Learned estimates of DFT results for materials that may not exist

We ran ML-r2SCAN meta-GGA on the Cu–Bi antisite pair in Bi₂CuB₈O₁₆ [P2₁/c] (charge: 0) and found that its E_f (close antisite pair) is 2.4 eV.